Within ML-r²SCAN+rVV10 and r²SCAN, Fr8SnSb4 (Fd-3m) is found to have an e⁻ polaron binding energy of 6 meV.
KHS (P4/nmm) was studied in ML-r²SCAN+rVV10 and r²SCAN, where its e⁻ polaron binding energy equals 84 meV.
Within ML-r²SCAN+rVV10 and r²SCAN, CaGa6Se10 (Immm) is found to have an e⁻ polaron binding energy of 19 meV.
Within ML-r²SCAN, Ca4HoO(AlO3)3 (Cm) is found to have an e⁻ polaron binding energy of 169 meV.
KSn2Br5 (I4/mcm) was studied in ML-r²SCAN+rVV10 and r²SCAN, where its e⁻ polaron binding energy equals 70 meV.
AgMg2InS4 (I-42m) was studied in ML-r²SCAN, where its e⁻ polaron binding energy equals 29 meV.
BaZnSbTe4 (Pnnm) was studied in ML-r²SCAN+rVV10 and r²SCAN, where its e⁻ polaron binding energy equals 13 meV.
K9Ba3Bi3Te2O10 (P-3m1) was studied in ML-r²SCAN+rVV10 and r²SCAN, where its e⁻ polaron binding energy equals 136 meV.
Na4SiPb4O10 (P-1) was studied in ML-r²SCAN, where its e⁻ polaron binding energy equals 130 meV.
Within ML-r²SCAN, Mg10TeSe8S (C2) is found to have an e⁻ polaron binding energy of 32 meV.
Ba2IrTaO6 (C2/m) was studied in ML-r²SCAN, where its e⁻ polaron binding energy equals 104 meV.
Sr2MgWO6 (Pmc2_1) was studied in ML-r²SCAN, where its e⁻ polaron binding energy equals 281 meV.
Sn2SeO7 (Pmn2_1) was studied in ML-r²SCAN+rVV10 and r²SCAN, where its e⁻ polaron binding energy equals 89 meV.
Within ML-r²SCAN, RaTeO4 (P2_1/c) is found to have an e⁻ polaron binding energy of 120 meV.
Within ML-r²SCAN, MgBi2O4 (Fd-3m) is found to have an e⁻ polaron binding energy of 112 meV.
AsCrO3 (Pcca) was studied in ML-r²SCAN, where its e⁻ polaron binding energy equals 140 meV.